A fitted model's guesses for possibly hypothetical materials (not simulated directly).

* Au3Al2Sc (No. 164), (10-10) slab: ML-r2SCAN surface energy 1.13 J/m²
* Pt2ZnO6 (No. 162), (11-23) slab: ML-r2SCAN surface energy 1.02 J/m²
* P6/mmm YB2(11-20) on F-43m CdTe(100): ML-r2SCAN+rVV10 with HSE06 band edges (remark: this method failed a lab check) electron barrier 0.24 eV
* CoSi2/GaN(0001) Schottky junction: ML-r2SCAN interface energy 1.38 J/m²
* Nb2SiTe4 in bilayer form: ML-r2SCAN+rVV10 (remark: this method failed a lab check) work of separation 0.327 J/m²
* Bi2ErO4Cl (No. 123): ML-HSE06 (remark: 4f levels left out) predicted band gap 2.45 eV
* rubidium cadmium chloride (No. 62), Ba_Rb, in the growth that favours it most: ML-r2SCAN+rVV10 with HSE06 band edges (remark: further charges may be stable) formation energy with Fermi level in mid gap -0.58 eV
* P21/c MoO2(010) on R-3m AgScO2(01-12): ML-r2SCAN+rVV10 with HSE06 band edges (remark: this method failed a lab check) electron barrier 1.80 eV